Machine-learning estimates, not calculations

{"formula": "P6₃/mcm Zr₅Si₃ (101̄0) on P6̄m2 MoP (101̄0)", "xc": "ML-r²SCAN+rVV10", "separation work [J/m²]": 3.9}
{"formula": "Pm3̄n W (100) on P3̄m1 PtTe₂ (0001)", "xc": "ML-r²SCAN+rVV10", "separation work [J/m²]": 2.5}